Task: estimate the ML-r2SCAN+rVV10 result for La₂FeRhTe₆ (space group Pmn2₁, no. 31).
Answer: ωp 1.46 eV

Task: estimate the ML-DFT (r2SCAN) result for Y₈Co₃Zn₂ (space group P2/m, no. 10).
Answer: formation energy per atom -0.12 eV per atom

Q: What does ML-r2SCAN+rVV10 give for the (010) surface plane of CrAsO₃ (space group Pnma, no. 62)?
A: The VBM depth below vacuum is 5.33 eV.

Q: What does ML-r2SCAN+rVV10 give for I-42d ZnSiAs2(101) on Cmce KO(111) (remark: this method failed a lab check)?
A: The interfacial work of separation is 0.40 J/m².